Source of all values: a machine-learned model estimating the named method's output, not calculations or measurements. Some random noise has been added.

The entry for the Rh(001)/baddeleyite-type HfO$_{2}$($\bar{1}$11) stack with chlorine at 9.2 atoms per nm² between the layers (remark: this method failed a lab check: a work of adhesion's change between two substrates) records the ML-estimated r2SCAN+rVV10 relaxed work of separation (impurity left on the energetically preferred surface) as 0.4 J/m2.
[ML-estimated DFT-r2SCAN] The relaxed separation energy per unit area for Ti-terminated TiB$_{2}$(0001) covered first with a sheet density of 4.7e14 sulfur atoms per cm² and then with Be(0001) (remark: not checked against measurements) is 0.5 J/m2.
When the Sn(100)/corundum-type Al$_{2}$O$_{3}$(0001) junction incorporating oxygen at 10.2 atoms per nm² (remark: this method failed a lab check: a work of adhesion's change between two substrates) is treated with ML-estimated r2SCAN+rVV10, the work of separation after relaxation is 1.55 J/m2.
The ML-estimated DFT-r2SCAN data give the relaxed work of separation for tetragonal zirconia-type HfO$_{2}$(101) covered first with 6.7 aluminum atoms per square nanometre and then with Al(111) (remark: not checked against measurements) as about 1.34 J/m2.
Here the film-substrate work of separation (including relaxation, with the impurity remaining on the surface where it is more stable) for CuAu(101) deposited over nitrogen at 0.32 monolayer coverage on TiSi(210) (remark: this method has passed no lab check, and failed one on pairs that react) is given by ML-estimated r2SCAN+rVV10 as 1.8 J/m2.
Note on the Cr(110)/Ta$_{2}$C(01$\bar{1}$1) interface after the addition of 10.3 atoms/nm² of fluorine (remark: not checked against measurements): separation energy per unit area (after relaxation, impurity kept on the side that minimizes the energy) with ML-estimated DFT-r2SCAN is 0.9 J/m2.
Applied to TiB(101) covered first with 4.3 chromium atoms per square nanometre and then with Mg(0001) (remark: this method has passed no lab check, and failed one on pairs that react), ML-estimated r2SCAN+rVV10 gives the relaxed work of separation as about 2.3 J/m2.
Checked the ML-estimated r2SCAN+rVV10 work of separation for N-terminated Ta$_{2}$N($\bar{1}$2$\bar{1}$1) covered first with 11.8 atoms of zirconium per square nanometre and then with Nb(110) (remark: this method has passed no lab check, and failed one on pairs that react) and got 3.8 J/m2.
